Properties predicted by machine learning for materials that may not exist (not simulated directly)

* Er$_{2}$Pd$_{9}$Ga$_{3}$(110) (No. 63): ML-DFT-r2SCAN energy of adsorption of CO (r²SCAN meta-GGA) -1.50 eV
* amorphous Zn-Se-Al-Ti (40 at.% Se, 11 at.% Al and 6 at.% Ti, balance Zn): ML-r²SCAN+rVV10 (remark: a learned potential made the glass) dens. 4.71 g/cm³